Estimates, from a fitted model

Each compound, then its ML-estimated thermal conductivity [W/(cm K)]
Na2Zn(SiSe3)2 = 0.009
Ba0.23Sr0.77SnO3 = 0.032
Hf4CdCu3O12 = 0.028
LaLiSeO = 0.034
EuTe3 = 0.12
SmZn2P2 = 0.040
Ge2Pd3Se10 = 0.052
LaGeSbO6 = 0.063
CaCoSiO4 = 0.033
Sr0.24Ba2.76Si8P14 = 0.026
NbCu3Se0.26S3.74 = 0.033
Zr0.57Ti0.43CoSb = 0.12
BaO3 = 0.016
CaSe3 = 0.013
Sc0.88Yb0.12BO3 = 0.11
AgBS2 = 0.015
SrDy2Ge2 = 0.038
Ga3Fe5O12 = 0.08
Cd0.84Be0.0384Zn0.0016Mg0.12Se = 0.022
EuMgSnSe4 = 0.010
Zn0.97Be0.03Se = 0.09
Zn0.41Be0.59Se = 0.09
Sn2Zr6Mn = 0.08
Sm2MnTe5O13Br2 = 0.011